Machine-learning estimates, not calculations

With surrogate r2SCAN, we obtain for vanadium diffusing interstitially in YOF [R-3m, No. 166] (rhombohedral, q=+2) a migration barrier of 2.21 eV.